Neural-network predictions (not simulated directly)

Bi16Ge2Se10O49 in P1 by ML-HSE06 => estimated electronic band gap 4.2 eV
Nb24Al7YO72 in P-1 by ML-HSE06 => estimated electronic band gap 4.3 eV